Ta4Sb8Se6S3 (C2/m) by ML-r²SCAN => intrinsic resistivity at 300 K 86 μΩ·cm
Nb2Fe3Cu2Ag10Mo (P21/m) by ML-PBEsol => intrinsic resistivity at 300 K 32.6 μΩ·cm
GdCo2B2 (I4/mmm) by ML-PBEsol => intrinsic resistivity at 300 K 14.2 μΩ·cm
Gd2Zn17 (P6/mmm) by ML-r²SCAN => intrinsic resistivity at 300 K 21.0 μΩ·cm
Sc2IrAg (Fm-3m) by ML-PBEsol => intrinsic resistivity at 300 K 14.0 μΩ·cm
LaMgCuGe2 (Cmcm) by ML-r²SCAN => intrinsic resistivity at 300 K 37.3 μΩ·cm
FeAs (Pnma) by ML-r²SCAN => intrinsic resistivity at 300 K 68 μΩ·cm
fluorite-type PtIn2 by ML-r²SCAN => intrinsic resistivity at 300 K 6.0 μΩ·cm
PtBa5Zn3 (Imm2) by ML-r²SCAN => intrinsic resistivity at 300 K 115 μΩ·cm
Ba2PtIrN2 (Pmmm) by ML-PBEsol+SOC => intrinsic resistivity at 300 K 6.0 μΩ·cm
SrZnSn3 (I4mm) by ML-PBEsol+SOC => intrinsic resistivity at 300 K 22.7 μΩ·cm
Ti8Re3Sb2Ir3W (P63/mmc) by ML-PBEsol => intrinsic resistivity at 300 K 70 μΩ·cm
Zr5Cu4Si4 (I4/m) by ML-r²SCAN => intrinsic resistivity at 300 K 45.3 μΩ·cm
La3Al7Ni5Pt (I4/mmm) by ML-PBEsol => intrinsic resistivity at 300 K 39.7 μΩ·cm
VAs2 (C2/m) by ML-r²SCAN => intrinsic resistivity at 300 K 54 μΩ·cm
MgAgPd2Rh2 (F-43m) by ML-PBEsol => intrinsic resistivity at 300 K 15.3 μΩ·cm
WB6 (P-1) by ML-r²SCAN => intrinsic resistivity at 300 K 21.4 μΩ·cm
ZrN (Fm-3m) by ML-r²SCAN => intrinsic resistivity at 300 K 13.8 μΩ·cm
ThPd2Ge2 (I4/mmm) by ML-PBEsol+SOC => intrinsic resistivity at 300 K 23.7 μΩ·cm
YCoGa5 (P4/mmm) by ML-r²SCAN => intrinsic resistivity at 300 K 13.8 μΩ·cm
ScNb2B6 (P6/mmm) by ML-PBEsol => intrinsic resistivity at 300 K 7.2 μΩ·cm
La2Y4Se3 (C2/m) by ML-r²SCAN => intrinsic resistivity at 300 K 113 μΩ·cm
Er6LaS8 (Fm-3m) by ML-r²SCAN => intrinsic resistivity at 300 K 28.5 μΩ·cm
Ti3P (P42/n) by ML-PBEsol => intrinsic resistivity at 300 K 184 μΩ·cm
Cr3NiCo4 (P31m) by ML-PBEsol => intrinsic resistivity at 300 K 63 μΩ·cm
AuIrO4 (I4/m) by ML-r²SCAN => intrinsic resistivity at 300 K 59 μΩ·cm
ThOsAs3 (I4mm) by ML-PBEsol+SOC => intrinsic resistivity at 300 K 55 μΩ·cm
Hf2HgC (P4/nmm) by ML-r²SCAN => intrinsic resistivity at 300 K 20.8 μΩ·cm
FeBe4B (P-3) by ML-r²SCAN => intrinsic resistivity at 300 K 29.3 μΩ·cm
BaNi3Ge2 (P63/mmc) by ML-r²SCAN => intrinsic resistivity at 300 K 17.4 μΩ·cm
Y2Ir5B4 (P63/mcm) by ML-r²SCAN => intrinsic resistivity at 300 K 48 μΩ·cm
SrRh2Si2 (I4/mmm) by ML-r²SCAN => intrinsic resistivity at 300 K 14.2 μΩ·cm